{"compound": "Ta2AlC/AlGaAs2(001) metal-semiconductor junction", "method": "ML-r2SCAN with HSE06 band edges", "remark": "this method failed a lab check", "electron barrier [eV]": 0.68}
{"compound": "Ni2Si/AlGaN2(0001) metal-semiconductor junction", "method": "ML-r2SCAN with HSE06 band edges", "remark": "this method failed a lab check", "electron barrier [eV]": 1.95}
{"compound": "Pd5B2/InAlP2(001) metal-semiconductor junction", "method": "ML-r2SCAN with HSE06 band edges", "remark": "this method failed a lab check", "electron barrier [eV]": 1.21}
{"compound": "ReB2/β-Ga2O3(001) metal-semiconductor junction", "method": "ML-r2SCAN with HSE06 band edges", "remark": "this method failed a lab check", "electron barrier [eV]": 0.16}
{"compound": "TiSb on AlGaN2(10-10)", "method": "ML-r2SCAN with HSE06 band edges", "remark": "this method failed a lab check", "electron barrier [eV]": 1.18}
{"compound": "ZrZn/SiGe(110) metal-semiconductor junction", "method": "ML-r2SCAN with HSE06 band edges", "remark": "this method failed a lab check", "electron barrier [eV]": 0.53}
{"compound": "InBi/AlGaN2(10-10) metal-semiconductor junction", "method": "ML-r2SCAN with HSE06 band edges", "remark": "this method failed a lab check", "electron barrier [eV]": 1.92}
{"compound": "LaGe/CdS(10-10) metal-semiconductor junction", "method": "ML-r2SCAN with HSE06 band edges", "remark": "this method failed a lab check", "electron barrier [eV]": -0.21}
{"compound": "YC2 on AlGaN2(0001)", "method": "ML-r2SCAN with HSE06 band edges", "remark": "this method failed a lab check", "electron barrier [eV]": 0.94}
{"compound": "VB2/Ge(001) metal-semiconductor junction", "method": "ML-r2SCAN with HSE06 band edges", "remark": "this method failed a lab check", "electron barrier [eV]": 0.60}
{"compound": "Ti2Ga3/InGaP2(001) metal-semiconductor junction", "method": "ML-r2SCAN with HSE06 band edges", "remark": "this method failed a lab check", "electron barrier [eV]": 0.75}
{"compound": "Lu5Si3/6H-SiC(0001) metal-semiconductor junction", "method": "ML-r2SCAN with HSE06 band edges", "remark": "this method failed a lab check", "electron barrier [eV]": 0.94}
{"compound": "CoSi on AlN(000-1)", "method": "ML-r2SCAN with HSE06 band edges", "remark": "this method failed a lab check", "electron barrier [eV]": 1.79}
{"compound": "ZrNi2Si2/InGaAs2(001) metal-semiconductor junction", "method": "ML-r2SCAN with HSE06 band edges", "remark": "this method failed a lab check", "electron barrier [eV]": -0.02}
{"compound": "LaGa2/InAlP2(110) metal-semiconductor junction", "method": "ML-r2SCAN with HSE06 band edges", "remark": "this method failed a lab check", "electron barrier [eV]": 0.95}
{"compound": "HfNi2Si2/β-Ga2O3(010) metal-semiconductor junction", "method": "ML-r2SCAN with HSE06 band edges", "remark": "this method failed a lab check", "electron barrier [eV]": 0.23}
{"compound": "CaGe/InGaP2(001) metal-semiconductor junction", "method": "ML-r2SCAN with HSE06 band edges", "remark": "this method failed a lab check", "electron barrier [eV]": 0.51}
{"compound": "YGa6 on 4H-SiC(0001)", "method": "ML-r2SCAN with HSE06 band edges", "remark": "this method failed a lab check", "electron barrier [eV]": 1.16}
{"compound": "TiSe/c-BN(110) metal-semiconductor junction", "method": "ML-r2SCAN with HSE06 band edges", "remark": "this method failed a lab check", "electron barrier [eV]": 2.94}
{"compound": "TaPt3/Si(111) metal-semiconductor junction", "method": "ML-r2SCAN with HSE06 band edges", "remark": "this method failed a lab check", "electron barrier [eV]": 0.68}
{"compound": "ScIr2 on Si(110)", "method": "ML-r2SCAN with HSE06 band edges", "remark": "this method failed a lab check", "electron barrier [eV]": 0.54}
{"compound": "ErSi/AlN(0001) metal-semiconductor junction", "method": "ML-r2SCAN with HSE06 band edges", "remark": "this method failed a lab check; 4f levels left out", "electron barrier [eV]": 2.06}
{"compound": "TaCr2 on Ge(110)", "method": "ML-r2SCAN with HSE06 band edges", "remark": "this method failed a lab check", "electron barrier [eV]": 0.55}
{"compound": "W2B/AlGaN2(10-10) metal-semiconductor junction", "method": "ML-r2SCAN with HSE06 band edges", "remark": "this method failed a lab check", "electron barrier [eV]": 1.55}
{"compound": "PdSi/AlN(0001) metal-semiconductor junction", "method": "ML-r2SCAN with HSE06 band edges", "remark": "this method failed a lab check", "electron barrier [eV]": 2.72}
{"compound": "Pt2Sn3/GaN(000-1) metal-semiconductor junction", "method": "ML-r2SCAN with HSE06 band edges", "remark": "this method failed a lab check", "electron barrier [eV]": 1.66}
{"compound": "SrVO3/In2AsP(110) metal-semiconductor junction", "method": "ML-r2SCAN with HSE06 band edges", "remark": "this method failed a lab check", "electron barrier [eV]": -0.10}
{"compound": "Mo2B/AlGaAs2(110) metal-semiconductor junction", "method": "ML-r2SCAN with HSE06 band edges", "remark": "this method failed a lab check", "electron barrier [eV]": 0.70}
{"compound": "VZn3 on SiGe(110)", "method": "ML-r2SCAN with HSE06 band edges", "remark": "this method failed a lab check", "electron barrier [eV]": 0.67}
{"compound": "ScPd3/diamond(001) metal-semiconductor junction", "method": "ML-r2SCAN with HSE06 band edges", "remark": "this method failed a lab check", "electron barrier [eV]": 4.30}
{"compound": "LaRh2/Si(110) metal-semiconductor junction, with P segregated at the interface", "method": "ML-r2SCAN with HSE06 band edges", "remark": "this method failed a lab check", "electron barrier [eV]": 0.50}
{"compound": "NiB/Si(111) metal-semiconductor junction, with Zr segregated at the interface", "method": "ML-r2SCAN with HSE06 band edges", "remark": "this method failed a lab check", "electron barrier [eV]": 0.42}